Estimates, from a fitted model

Each compound, then its ML-estimated a-axis lattice constant [Å]
tetragonal Mo2In4AgAu [P4/mmm] 4.36
NiHoIn [P-62m] 7.4
Ti2BRu6 [Fm-3m] 7.6
Pd2.812Pt0.04Au0.22Sn0.928 [Pm-3m] 4.11
tetragonal In5Bi4Te [I4/m] 7.7
Ti0.3Ge0.7O2 [P42/mnm] 4.49
cubic Bi5Eu3O12 [I-43m] 11.2
KIn3 [I-4m2] 7.0
cubic NbCs3O4 [I-43m] 9.0
cubic Na0.96Ag0.04F [Fm-3m] 5.40
tetragonal V2.49Zn1.51 [P4/mmm] 3.13
cubic Cs2SiCl6 [Fm-3m] 10.7
cubic V2Sc [Fd-3m] 7.0
Li14Sr2O9 [P-3] 5.82
tetragonal NaDyTe4O10 [P42/nbc] 9.8
tetragonal RhSn4Y [I4/mcm] 8.3
cubic NbYSb [F-43m] 4.39
rhombohedral CaPH3SrO4 [R-3] 9.0
tetragonal RhAsO4 [P42/mnm] 4.93
cubic Ni0.99Co0.01Sb0.77As0.18Bi0.05S [P213] 6.6
hexagonal SbAl3C3 [P63/mmc] 3.58
Li3FeO2 [P41212] 5.08
Ti0.8Nb0.8Hf0.4Al0.92F0.08C [P63/mmc] 3.19
cubic Li3Na3Si2F12 [Ia-3d] 9.9
tetragonal RuSi3 [P42/mnm] 5.80
cubic In2.38B0.62O4 [Fd-3m] 11.0
hexagonal Ag9Mn3Gd2P7 [P-6] 9.6
cubic Al0.886Fe0.95Si0.041C0.123 [Pm-3m] 5.15
tetragonal Zn2CdGeO4 [I-42m] 6.9
hexagonal SbCoH4O4Br [P63] 7.4
hexagonal Zn0.26Cd0.74S [P63mc] 4.10
tetragonal Sc2Ge4Sn5 [I4mm] 4.29